This document contains no calculations or measurements, only machine-learned estimates of what each named method would give. Some random noise has been added.

The relaxed separation work obtained with ML-r2SCAN for B-ended CuAl2-type Ta2B(001) covered first with 11.0 atoms/nm² of B and then with Cd(0001) (remark: not checked against measurements) is 1.0 J/m2.
For LaAlO3 in which a vacancy left by a missing Al atom has captured an interstitial Au atom, ML-HSE06 gives the pair binding strength (energy by which the neutral pair lies below its separate neutral constituents) as 5.5 eV.
With the ML-r2SCAN functional, the solute segregation energy (energy with the dopant at its preferred interface site less that with it in the semiconductor) for H at an interstitial site at the buried interface of amorphous Al0.6Ti0.4O1.7-covered Si(001) (remark: an idealized interface; a learned potential made the glass) works out to -0.6 eV.
Within the ML-r2SCAN approximation, the segregation energy (best interface site versus semiconductor bulk, negative values favour pile-up) for the Au interstitial where amorphous Mg0.8Al0.2O1.1 meets Si(001) (remark: an idealized interface; a learned potential made the glass) takes the value -1.5 eV.
For a system consisting of rock-salt MgO with an extra Zn atom between lattice sites sitting right next to one Li atom in an interstitial position, the ML-HSE06 binding energy (drop in energy from two distant neutral defects to one neutral pair) is 1.4 eV.
Density functional theory with ML-HSE06 puts the interstitial trapping energy for Al at an interstitial site held at a vacancy decorated with one Zn on adjacent substitutional sites in Ge (Fd-3m) (remark: all defects neutral) at 4.25 eV.
Entry for a single Zn interstitial sitting between the Os (hcp) film and the Si(111) surface (remark: an idealized interface): ML-r2SCAN best-site segregation energy = about -1.4 eV.
The work of separation (relaxed, with the impurity staying on whichever surface gives the lower energy) that ML-r2SCAN+rVV10 assigns to the Sr(111)/N-ended Ta2N(-12-11) (ε-Fe2N structure) boundary decorated with Zr at a coverage of 0.43 ML (remark: this method has passed no lab check, and failed one on pairs that react) is 1.48 J/m2.
The binding energy (neutral pair relative to its separate neutral parts, positive if bound) for Cu on the Si sublattice with interstitial Mo as its nearest neighbour in silicon, according to ML-HSE06, is 2.4 eV.
Checked the ML-r2SCAN interfacial segregation energy (energy at the preferred interface site, taking the semiconductor interior as zero) for interstitial Cl at the junction of Pd and Si(111) (remark: an idealized interface) and got about -3.0 eV.
We report the ML-r2SCAN bulk-to-interface transfer energy (dopant energy at the best interface site minus that in the semiconductor) for Te on the Si sublattice at an interface site in the Rh/Si(111) stack (remark: an idealized interface) as -1.9 eV.
If you need the segregation energy (final minus initial energy as the dopant leaves the semiconductor interior for the best interface site) for substitutional Sb on the Si site at the VGe2/Si(001) interface (remark: an idealized interface), ML-r2SCAN gives about -0.9 eV.
The ML-HSE06 functional places the neutral-pair binding energy (positive when the pair is more stable than its separate neutral parts) for Ta on the Si sublattice immediately neighbouring a vacant Si site in SiGe, ordered as zinc blende (the real alloy is random) at about 3.00 eV.
ML-HSE06 association energy (energy released on pairing, with all species neutral) for a single O interstitial directly beside Mg on the Ge sublattice in SiGe: 1.7 eV.
The table lists the ML-HSE06 binding energy (separated minus paired, all defects neutral) for N at an interstitial site and Bi on the Si sublattice on neighbouring sites in SiGe, ordered as zinc blende (the real alloy is random) as about 0.95 eV.
Applied to the H-on-Si substitution and substitutional Sr side by side in Si, ML-HSE06 gives the binding energy (separated minus paired, all defects neutral) as about 2.9 eV.
Next is the Ru_Ga substitutional defect and substitutional P on the Ga site on neighbouring sites in GaSb (F-43m), where ML-HSE06 puts the neutral-pair binding energy (positive when the pair is more stable than its separate neutral parts) at 0.65 eV.
Based on ML-r2SCAN, the relaxed work of separation (impurity left on the energetically preferred surface) for LaAlO3(11-20) (rhombohedral perovskite structure) coated with TiN(001), with 0.11 ML of Cl at the boundary (remark: not checked against measurements) is estimated at 0.5 J/m².
